CsTaSi3O9 (P-6c2) | ML-HSE | estimated band gap: 6.0 eV
NaLiCuAsS4 (I-4) | ML-GW (G0W0@r2SCAN) | estimated band gap: 2.2 eV
CuBO2 delafossite | ML-HSE | estimated band gap: 3.2 eV
CuS (P-3m1) | ML-HSE | estimated band gap: 0.0 eV
orthorhombic BaGe (Cmcm, no. 63) | ML-HSE | estimated band gap: 0.0 eV
trigonal Ag8GaFe7O16 (P-3m1, no. 164) | ML-HSE | estimated band gap: 2.2 eV
Ag2BeSiO4 (Pca21) | ML-HSE | estimated band gap: 2.5 eV
rhombohedral Ca3P2 (R-3c, no. 167) | ML-HSE | estimated band gap: 2.2 eV
BaMgTe2 (R-3m) | ML-HSE | estimated band gap: 2.0 eV
rhombohedral BiGaO3 (R3c, no. 161) | ML-DD-RSH-CAM with spin-orbit coupling | estimated band gap: 4.5 eV
trigonal BaOs2O6 (P-31m, no. 162) | ML-HSE | estimated band gap: 2.2 eV
CsInTe2 (I4/mcm) | ML-DD-r2SCANH with spin-orbit coupling | estimated band gap: 2.2 eV
orthorhombic LiTi2C5N (Imm2, no. 44) | ML-HSE | estimated band gap: 0.0 eV
triclinic ordered Ba0.5Ca0.5Si0.375Ge0.625O3 (P1, no. 1) | ML-HSE | estimated band gap: 5.6 eV
triclinic Gd8Ni4O19 (P-1, no. 2) | ML-HSE | estimated band gap: 1.4 eV
rhombohedral Er2Cr2NiTe2O13 (R3m, no. 160) | ML-HSE (remark: 4f levels left out) | estimated band gap: 3.5 eV
monoclinic MnIrBr6 (C2, no. 5) | ML-HSE | estimated band gap: 0.0 eV
cubic Sr2TiO4 (Fd-3m, no. 227) | ML-DD-r2SCANH | estimated band gap: 6.8 eV
orthorhombic Y3BO2 (Fddd, no. 70) | ML-HSE | estimated band gap: 0.0 eV
CsNiH3 (Imm2) | ML-HSE | estimated band gap: 2.7 eV
rhombohedral ordered Mg0.5Hg0.5S (R-3m, no. 166) | ML-evGW0 | estimated band gap: 3.5 eV
triclinic ordered Ba0.75Ca0.25La2F8 (P1, no. 1) | ML-PBE0 | estimated band gap: 9.6 eV
monoclinic Cs2Zr4SnC19 (P21/m, no. 11) | ML-HSE | estimated band gap: 0.0 eV
Ca8ZnB6N12 (Fd-3m) | ML-HSE | estimated band gap: 3.3 eV